Si–a-Al0.8Zr0.2O1.6 interface by ML-r2SCAN with hybrid band edges (remark: a learned potential made the glass; this method failed a lab check) -> CBO (insulator relative to the semiconductor) 1.60 eV
GaN–a-Zr0.7Ga0.3O1.85 interface by ML-r2SCAN with hybrid band edges (remark: a learned potential made the glass; this method failed a lab check) -> CBO (insulator relative to the semiconductor) 1.43 eV
Si–a-Lu2Ba2O5 interface by ML-r2SCAN with hybrid band edges (remark: a learned potential made the glass; this method failed a lab check) -> CBO (insulator relative to the semiconductor) 1.27 eV
4H-SiC–a-Si0.8Er0.2O1.9 interface by ML-r2SCAN with hybrid band edges (remark: a learned potential made the glass; this method failed a lab check; 4f levels left out) -> CBO (insulator relative to the semiconductor) 2.35 eV
4H-SiC–a-Tm0.9Al0.1O1.5 interface by ML-r2SCAN with hybrid band edges (remark: a learned potential made the glass; this method failed a lab check; 4f levels left out) -> CBO (insulator relative to the semiconductor) 0.17 eV
Ge–a-Ti0.7Ga0.3O1.22P0.52 interface by ML-r2SCAN with hybrid band edges (remark: a learned potential made the glass; this method failed a lab check) -> CBO (insulator relative to the semiconductor) 1.23 eV
GaN–a-Sc0.8Ba0.2O1.4 interface by ML-r2SCAN with hybrid band edges (remark: a learned potential made the glass; this method failed a lab check) -> CBO (insulator relative to the semiconductor) 1.84 eV
amorphous Ta0.6Mg0.4O1.9 on Ge by ML-r2SCAN with hybrid band edges (remark: a learned potential made the glass; this method failed a lab check) -> CBO (insulator relative to the semiconductor) 2.27 eV
GaN–a-Zr0.8Al0.2O0.76N0.76 interface by ML-r2SCAN with hybrid band edges (remark: a learned potential made the glass; this method failed a lab check) -> CBO (insulator relative to the semiconductor) 0.50 eV
single-layer WSe2–a-Sm0.8Ho0.2O1.09N0.27 interface by ML-r2SCAN with hybrid band edges (remark: a learned potential made the glass; this method failed a lab check; 4f levels left out) -> CBO (insulator relative to the semiconductor) 2.25 eV
single-layer MoS2–a-Y0.6Er0.4O1.5 interface by ML-r2SCAN with hybrid band edges (remark: a learned potential made the glass; this method failed a lab check; 4f levels left out) -> CBO (insulator relative to the semiconductor) 3.41 eV
GaN–a-Nb0.9Zr0.1O2.45 interface by ML-r2SCAN with hybrid band edges (remark: a learned potential made the glass; this method failed a lab check) -> CBO (insulator relative to the semiconductor) 0.80 eV